Rough figures, taken from calculations and perturbed at random

Compound & Space group & System & Functional & Remark & Result \\
\hline
HfZrO4 & Pc & La on Zr's site next to W on Hf's site, an ordered alloy & approximate HSE06 hybrid DFT & - & transition level above valence band (-1/-2) 4.91 eV \\
α-quartz SiO$_{2}$ & P3$_{2}$21 & As-vacancy pair (As$_\text{Si}$–V$_\text{O}$) & approximate HSE06 hybrid DFT & the host may rearrange around As_Si–v_O(+2); As_Si–v_O(+2) may not be converged; the host may rearrange around As_Si–v_O(+1) & transition level above valence band (+2/+1) 0.55 eV \\